Compound, Symmetry, Functional, Volume [Å³ per atom]
Mg2AsTa2O8, P-1, ML-r²SCAN+U, 12